{"formula": "SrNb2O6", "sg": "Pbam", "xc": "ML-r2SCAN shifted to the HSE06 gap", "onset of direct absorption at 1 per μm [eV]": 4.68}
{"formula": "BaW6O12", "sg": "P4/n", "xc": "ML-r2SCAN", "vibrational free energy (100 K) [meV/atom]": 65.3}
{"formula": "CrFe2Rh3", "sg": "Cmmm", "xc": "ML-r2SCAN", "highest plasma frequency [eV]": 3.88}
{"formula": "RaHfMg6In2O12", "sg": "Pmma", "xc": "ML-r2SCAN", "r2SCAN gap without the coupling [eV]": 3.34}
{"formula": "V2Fe6Bi12S7O21", "sg": "Pnma", "xc": "ML-r2SCAN+U", "longitudinal sound speed [km/s]": 3.88}
{"formula": "CsNaRuF6", "sg": "P-31c", "xc": "ML-HSE06", "predicted least direct gap [eV]": 2.48}
{"formula": "amorphous Si69Pt23Ca8 oxide", "xc": "ML-r2SCAN+rVV10", "remark": "a learned potential made the glass", "mean coordination of the cations": 4.30}
{"formula": "Sr6Au2In", "sg": "P1", "xc": "ML-r2SCAN", "resistivity times mean free path [×10⁻¹⁶ Ω m²]": 44.8}